These calculated values have been blurred a little, so none is exact.

With approximate HSE06, the donor ionization energy (+/0) for a nearest-neighbor V_O–W_Hf pair in monoclinic HfO2 is 2.12 eV.
Based on approximate r2SCAN, the (+/−) charge transition level above the VBM for the V_P defect in InP is estimated at about 0.77 eV.
If you need the migration barrier E_m in the [0 1 1] direction for V_Ti-mediated Ag_Ti diffusion in TiSi2 (Fddd, C54), approximate r2SCAN gives about 4.14 eV.
Method: approximate r2SCAN; property: migration barrier ΔE_m in all three dimensions (upper limit); structure: Mn_i migration in La2O3 (P-3m1, hexagonal, +2 charge state, unpaired electrons: 5) (remark: The lowest form's or the saddle's largest moves, in the smaller cell and then in HSE06, add up to over 0.8 Å, so HSE06's value is less sure); value: 2.0 eV.
The predicted E_seg at the most stable site for Tc in Co at 400 K, using approximate r2SCAN, is -1.18 eV.
At the approximate r2SCAN (VASP, relaxed) level, the E_seg (bulk → site) for S substituting for Si in the amorphous Ti0.50(Si,Ge)0.50 film of a contact to Si0.5Ge0.5 (sample 4, site 2, 5 Ti and 2 Si neighbors) is about -2.22 eV.
The approximate HSE06 value of the ΔE (substituting for Ga in bulk Al0.25Ga0.75N, relative to the main interface site) for Cd incorporated on Al or Ga sites at the Al0.25Ga0.75N/GaN(0001) heterojunction interface (2.85×10¹⁴ per cm²) is about 0.02 eV.
Method: approximate HSE06; property: donor ionization energy (+/0); structure: a nearest-neighbor S_O–N_O pair in alpha-quartz SiO2 (P3_221); value: about 4.6 eV.
The approximate r2SCAN+rVV10 ideal work of separation for Fm-3m MgO (100) covered by R3m InSe (0001) is about 0.3 J/m2.
With the approximate HSE06 functional, the (+/0) charge transition level above the VBM for Ca on Y's site next to a vacancy of Y in cubic Y2O3 (Ia-3) (remark: the host may rearrange around Ca_Y–v_Y(+1); the host may rearrange around Ca_Y–v_Y(0)) works out to about 0.49 eV.
According to approximate HSE06 + spin-orbit coupling, the valence band offset E_v(CdS0.8125Se0.1875) − E_v(ZnS0.25Te0.75) for the CdS1−xSex (x = 0.1875)–ZnS1−xTex (x = 0.75) heterointerface (substrate: InP(001)) equals -1.09 eV.
